Within ML-r2SCAN+rVV10 with HSE06 band edges, monolayer WS2 in contact with CoSi2(110) (remark: this method failed a lab check) is found to have an n-SBH of 0.79 eV. Within ML-DFT-r2SCAN, a Ta5Si3/AlP(001) Schottky junction is found to have an interfacial energy σ of 1.54 J/m^2. Within an ML model of a learned potential, (Al0.57La0.43)2O3 glass is found to have a density ρ of 4.59 g/cc. Within ML-DFT-HSE06, HfInCuS3 (P21/m) is found to have a predicted band-gap energy of 1.34 eV. Within ML-DFT-r2SCAN, CuTe on GaN(0001) is found to have an interfacial energy σ of 1.49 J/m^2. Within ML-DFT-r2SCAN, Bi5GeTe4 (I4/m) is found to have a predicted band-gap energy of 0.00 eV. GaYC3 (P6/mmm) was studied in ML-DFT-r2SCAN, where its shear modulus G equals 84 GPa. Fdd2 PdF4(110) grown on P-3m1 Ge2Sb2Te5(0001) was studied in ML-r2SCAN+rVV10 (remark: this method failed a lab check), where its work of separation W_sep equals 1.21 J/m^2. Within ML-DFT-r2SCAN, a neutral nitrogen monovacancy in Ti4O3N (R-3m) (N-rich) is found to have a formation enthalpy of 3.11 eV. MoLiCsBr6 (P-31c) was studied in ML-r2SCAN+U+rVV10, where its hole effective mass equals 5.3 m_0. Ga6ZrMg7O18 (R3c) was studied in ML-DFT-r2SCAN, where its ε_inf equals 3.52. Within ML-DFT-r2SCAN, Ba3Si2Sn5TeS3 (Cm) is found to have a clamped-ion permittivity ε_∞ computed with the r2SCAN functional of 10.1. C on N's site in Ca4MgSi2N6 (Fddd) was studied in ML-DFT-HSE06 (remark: further charges may be stable), where its charge-state transition level (+1/0) referenced to the VBM equals 0.07 eV. a La0.5Bi0.5ScO3/LaScO3 heterostructure on a (001) KNbO3 substrate was studied in an ML model of a dielectric-dependent hybrid + SOC (remark: this method failed a lab check), where its valence-band edge of the first layer above that of the second layer equals 0.84 eV. In0.5Al0.3125Ga0.1875As/MgS0.875Te0.125 on AlAs(110) was studied in ML-HSE06 + SOC (remark: this method failed a lab check), where its valence-band edge of the first layer above that of the second layer equals 1.68 eV. Within ML-DFT-r2SCAN, one platinum and one palladium atom with their lattice sites swapped in Pt3Pd2 (P-3m1) (charge: 0) is found to have a formation energy of a pair of neighbouring anti-site defects of 0.06 eV. Within ML-r2SCAN+rVV10, Zr4Hf2S3O9 (R-3m) is found to have a hole effective mass of 0.98 m_0. Iron on the tin site in SnTiO4 (I41md) was studied in ML-DFT-HSE06 (remark: further charges may be stable), where its charge-state transition level (+1/0) referenced to the VBM equals 0.42 eV. CdLiFrS2 (I-4m2) was studied in ML-r2SCAN+rVV10 (remark: without LO-TO splitting), where its highest Γ-point phonon frequency equals 366 cm⁻¹. Within ML-r2SCAN with HSE06's shift, Zr36.9La6O5.7N51.4 glass (remark: a learned potential made the glass; this method failed a lab check) is found to have a predicted Tauc bandgap E_g of 2.63 eV. The (001) surface of Ge8Te7S (P-1) was studied in an ML model of the study of adsorption in HSE06 (starting from r2SCAN+rVV10's structures), where its ΔE_O* (HSE06) equals 1.49 eV. TiNb3B4Ir7Rh5 (Cmmm) was studied in ML-DFT-r2SCAN, where its predicted band-gap energy equals 0.00 eV. amorphous Hf19Ge8Se57Te16 was studied in ML-r2SCAN+rVV10 (remark: a learned potential made the glass), where its Young's modulus equals 26.8 GPa. Within ML-r2SCAN+rVV10, AlY3O (Cm) is found to have a formation energy of -1.46 eV per atom.